Rough figures, taken from calculations and perturbed at random

When arsenic diffusing interstitially in β-Ga2O3 in C2/m (q = +5) is calculated with approximate DFT (r2SCAN) (remark: r2SCAN's barrier changed by +0.31 eV from the smaller supercell to the larger, so it may not be converged in the cell's size; In r2SCAN a form with the displaced host atom further from the guest, or the host further rearranged, lies up to 0.4 eV below the lowest compact form), the migration barrier (along [0 0 1]) is 1.36 eV.
When Na migration by the interstitial mechanism in BeO in P63mc (wurtzite, charge +1) is calculated with approximate DFT (r2SCAN), the migration barrier (within the (0 0 1) plane) is 0.96 eV.
When Co migration by the interstitial mechanism in GaN in P63mc (wurtzite, charge +2, unpaired electrons: 3) is calculated with approximate DFT (r2SCAN), the migration barrier (within the (0 0 1) plane) is 0.94 eV.
We ran approximate hybrid DFT (HSE06) on Pd migration by the interstitial mechanism in Y2O3 in Ia-3 (bixbyite, charge +2, unpaired electrons: 2) (remark: If the spin changes on the way, to 0 unpaired electrons, the barrier in r2SCAN could be as low as 1.27 eV; If the spin changes on the way, to 0 unpaired electrons, the barrier in HSE06 could be as low as 1.28 eV) and found that its migration barrier (in all three dimensions) is 1.52 eV.
When chromium diffusing interstitially in rhombohedral YOF in R-3m (q = +3, unpaired electrons: 3) is calculated with approximate DFT (r2SCAN) (remark: r2SCAN's barrier changed by +0.56 eV from the smaller supercell to the larger, so it may not be converged in the cell's size; In r2SCAN the search met a form with two or more host atoms on other elements' sites, 2.6 eV under the path's top), the migration barrier (within the (0 0 1) plane) is 3.15 eV.
When Sn migration by the interstitial mechanism in C in Fd-3m (diamond-cubic, charge +2) is calculated with approximate DFT (r2SCAN) (remark: r2SCAN's barrier changed by -0.55 eV from the smaller supercell to the larger, so it may not be converged in the cell's size; In r2SCAN a form with the displaced host atom further from the guest, or the host further rearranged, lies up to 0.5 eV below the lowest compact form), the migration barrier (in all three dimensions) is 4.34 eV.
We ran approximate DFT (r2SCAN) on antimony diffusing interstitially in rutile GeO2 in P4_2/mnm (q = +3) and found that its migration barrier (in all three dimensions) is 2.9 eV.
We ran approximate hybrid DFT (HSE06) on diffusion of silicon-site germanium via silicon vacancies in 4H-SiC in P6_3mc (q = -2, unpaired electrons: 2) and found that its migration barrier (within the (0 0 1) plane) is 2.66 eV.
When Sn migration by the interstitial mechanism in CaF2 in Fm-3m (fluorite-type, charge 0) is calculated with approximate DFT (r2SCAN) (remark: r2SCAN's barrier changed by -0.34 eV from the smaller supercell to the larger, so it may not be converged in the cell's size), the migration barrier (in all three dimensions) is 1.2 eV.
When germanium diffusing interstitially in zinc-blende GaP in F-43m (q = 0) is calculated with approximate DFT (r2SCAN), the migration barrier (in all three dimensions) is 0.82 eV.
When Pt migration by the interstitial mechanism in Si2N2O in Cmc21 (orthorhombic, charge 0) is calculated with approximate hybrid DFT (HSE06), the migration barrier (along [0 0 1]) is 0.99 eV.
When C migration by the interstitial mechanism in Si in Fd-3m (diamond-cubic, charge 0) is calculated with approximate hybrid DFT (HSE06), the migration barrier (in all three dimensions) is 0.52 eV.
We ran approximate hybrid DFT (HSE06) on molybdenum diffusing interstitially in zinc-blende AlAs in F-43m (q = 0) (remark: At the highest saddle the closed shell isn't the lowest electronic state; If the spin changes on the way, to 4 unpaired electrons, the barrier in r2SCAN could be as low as 2.25 eV; If the spin changes on the way, to 4 unpaired electrons, the barrier in HSE06 could be as low as 2.22 eV; If the spin changes on the way, to 2 unpaired electrons, the barrier in r2SCAN in the smaller cell could be as low as 2.72 eV) and found that its migration barrier (in all three dimensions) is 3.25 eV.
We ran approximate DFT (r2SCAN) on chromium diffusing interstitially in bulk 2H-WSe2 in P6_3/mmc (q = +1, unpaired electrons: 5) and found that its migration barrier (within the (0 0 1) plane) is 0.73 eV.
When silicon diffusing interstitially in zinc-blende ZnTe in F-43m (q = +2) is calculated with approximate DFT (r2SCAN), the migration barrier (in all three dimensions) is 1.14 eV.
We ran approximate hybrid DFT (HSE06) on potassium diffusing interstitially in ordered crystalline InGaZnO4 in P2/m (q = +1) (remark: r2SCAN's barrier changed by -0.36 eV from the smaller supercell to the larger, so it may not be converged in the cell's size; In r2SCAN a form with the displaced host atom further from the guest, or the host further rearranged, lies up to 0.2 eV below the lowest compact form) and found that its migration barrier (along [0 1 0]) is 1.03 eV.
When aluminum diffusing interstitially in zircon-type ZrSiO4 in I4_1/amd (q = +3) is calculated with approximate DFT (r2SCAN), the migration barrier (along [0 0 1]) is 0.75 eV.
When chlorine diffusing interstitially in monoclinic ZrO2 in P2_1/c (q = -1) is calculated with approximate hybrid DFT (HSE06) (remark: The r2SCAN search in 240 sites also met a path whose top is at only about 1.1 eV), the migration barrier (within the (1 0 0) plane) is 1.63 eV.
We ran approximate DFT (r2SCAN) on Sc migration by the vacancy mechanism in CdTe in F-43m (zinc-blende, on Cd's site, paired with a vacancy of Cd, charge -1) and found that its migration barrier (in all three dimensions) is 1.26 eV.
When Y migration by the vacancy mechanism in Al2O3 in C2/m (θ-phase, on Al's site, paired with a vacancy of Al, charge -3) is calculated with approximate DFT (r2SCAN), the migration barrier (along [0 1 0]) is 3.58 eV.
We ran approximate DFT (r2SCAN) on diffusion of molybdenum-site titanium via molybdenum vacancies in bcc Mo in Im-3m and found that its migration barrier (in all three dimensions) is 1.85 eV.
We ran approximate DFT (r2SCAN) on gold diffusing interstitially in polar orthorhombic HfO2 in Pca2_1 (q = +3) and found that its migration barrier (along [0 0 1]) is 1.84 eV.
We ran approximate hybrid DFT (HSE06) on diffusion of germanium-site carbon via germanium vacancies in diamond-cubic Ge in Fd-3m (q = 0) (remark: The final single points moved r2SCAN's barrier by -0.16 eV, so it depends on the k-points, or on which electronic state a run finds; At the lowest form or the saddle a carrier is only weakly bound, and spreads over much of the supercell) and found that its migration barrier (in all three dimensions) is 1.95 eV.
We ran approximate DFT (r2SCAN) on aluminum diffusing interstitially in zinc-blende BAs in F-43m (q = +3) and found that its migration barrier (in all three dimensions) is 2.03 eV.
When hydrogen diffusing interstitially in fcc Pt in Fm-3m is calculated with approximate DFT (r2SCAN), the migration barrier (in all three dimensions) is 0.28 eV.
When In migration by the interstitial mechanism in TiO2 in P42/mnm (rutile, charge +3) is calculated with approximate hybrid DFT (HSE06) (remark: In r2SCAN a form with the displaced host atom further from the guest, or the host further rearranged, lies up to 0.5 eV below the lowest compact form), the migration barrier (in all three dimensions) is 0.99 eV.
When Fe migration by the interstitial mechanism in WS2 in P63/mmc (bulk 2H, charge +1, unpaired electrons: 3) is calculated with approximate DFT (r2SCAN), the migration barrier (within the (0 0 1) plane) is 1.28 eV.
When Be migration by the interstitial mechanism in ZnS in F-43m (zinc-blende, charge +2) is calculated with approximate DFT (r2SCAN), the migration barrier (in all three dimensions) is 1.07 eV.
We ran approximate DFT (r2SCAN) on zirconium diffusing interstitially in bixbyite Sc2O3 in Ia-3 (q = +4) and found that its migration barrier (in all three dimensions) is 2.94 eV.
When indium diffusing interstitially in tetragonal SnO in P4/nmm (q = +1) is calculated with approximate DFT (r2SCAN), the migration barrier (within the (0 0 1) plane) is 0.23 eV.
We ran approximate hybrid DFT (HSE06) on tungsten diffusing interstitially in ordered zinc-blende SiGe in F-43m (q = 0) (remark: At the highest saddle the closed shell isn't the lowest electronic state; If the spin changes on the way, to 2 unpaired electrons, the barrier in r2SCAN could be as low as 2.16 eV; If the spin changes on the way, to 2 unpaired electrons, the barrier in HSE06 could be as low as 2.18 eV; If the spin changes on the way, to 4 unpaired electrons, the barrier in r2SCAN in the smaller cell could be as low as 2.20 eV) and found that its migration barrier (in all three dimensions) is 2.24 eV.
When nitrogen diffusing interstitially in rhombohedral LaAlO3 in R-3c (q = -1) is calculated with approximate DFT (r2SCAN), the migration barrier (in all three dimensions) is 1.4 eV.